Approximate values: calculated results with some random noise added.

System: Fm-3m CaF2(111) on Fm-3m HgF2(111); functional: approximate r2SCAN+rVV10; W_sep: about 1.30 J/m^2.
If approximate HSE06 is used for the F_O–O_N center in sinoite (Si2N2O) (remark: the host may rearrange around F_O(0)), the resulting Eb (positive if bound) for neutral defects is 3.23 eV.
The Eb (positive if bound) for neutral defects obtained with approximate HSE06 for the Nb_Hf–Sn_Hf center in baddeleyite-type HfO2 is about -0.11 eV.
For the (0/-) defect level above the top of the valence band for the Li_Mg–Va_Mg center in rocksalt MgO, the approximate PBE0 value is 1.43 eV.
The approximate r2SCAN prediction for the barrier to long-range migration in three dimensions of Mg-vacancy-assisted migration of Mg-site Cu in rocksalt MgO (Fm-3m, No. 225, 2- charge state, unpaired electrons: 1) (remark: The lowest form has the vacancy as far from the guest as the definition allows, so they may repel, and be kept together only by the definition) is about 2.4 eV.
What does approximate HSE06 give for the Eb (positive if bound) for Fermi energy at mid-gap of Sc on Ga's site next to interstitial N in wurtzite GaN (P63mc)? 0.56 eV.
Based on approximate HSE06, the metastable (0/-) defect level above the top of the valence band for H_i in β-Si3N4 is estimated at 2.7 eV.
With exchange and correlation described by approximate r2SCAN, the metastable (-/2-) defect level above the top of the valence band for the H_i–H_i center in h-BN (P6_3/mmc, No. 194) is 3.52 eV.
Based on approximate r2SCAN+rVV10 with HSE06 band edges, the conduction band offset ΔEc (positive if lower in BiClTe) for a MoSi2N4/BiClTe heterobilayer is estimated at about 1.02 eV.
In the case of Hf on Al's site next to Hf on Al's site in wurtzite AlN (P63mc), the Eb (positive if bound) for neutral defects from approximate HSE06 is about 1.56 eV.
According to approximate r2SCAN, the highest TS energy among impurity hops for In migration by the vacancy mechanism in ZnSe (F-43m, zinc-blende, on Zn's site, paired with a vacancy of Zn, charge -1) equals 1.33 eV.
If you need the Eb (positive if bound) for neutral defects for the Ge_Si–In_Si center in diamond cubic Si (Fd-3m, No. 227) (remark: Ge_Si–In_Si(0) may not be converged), approximate HSE06 gives about 0.11 eV.
The approximate r2SCAN Eb(sol–vac) (attraction positive) for Cu-vacancy-assisted migration of Cu-site W in fcc Cu (Fm-3m, No. 225) is -0.02 eV.
Method: approximate HSE06; property: (2+/+) defect level below the bottom of the conduction band; structure: the Al_La–Si_La center in hexagonal La2O3 (P-3m1, No. 164); value: 4.7 eV.
For the Zr_Sc–Zr_Sc center in cubic Sc2O3, the approximate HSE06 (-/2-) defect level above the top of the valence band is 5.77 eV.
Question: For migration of the Na interstitial in wurtzite AlN (P6_3mc, No. 186, 1+ charge state) (remark: r2SCAN's barrier changed by +0.40 eV from the smaller supercell to the larger, so it may not be converged in the cell's size), what is the upper bound on the 3D migration barrier in approximate r2SCAN? Answer: 2.19 eV.
We consider S-vacancy-assisted migration of S-site N in zincblende ZnS (F-43m, No. 216, 1- charge state) (remark: The lowest form's or the saddle's largest moves, in the smaller cell and then in HSE06, add up to over 0.8 Å, so HSE06's value is less sure), for which the approximate HSE06 barrier to long-range migration in three dimensions is about 3.63 eV.
For a system consisting of migration of the Au interstitial in zircon-type HfSiO4 (I4_1/amd, No. 141, 1- charge state), the approximate HSE06 migration energy along [0 0 1] is 0.62 eV.
